Approximate values from a learned model:

Task: estimate the ML-r2SCAN meta-GGA result for Cr3Ni3Co2 in Immm.
Answer: reflectance (λ = 550 nm) 61.8 %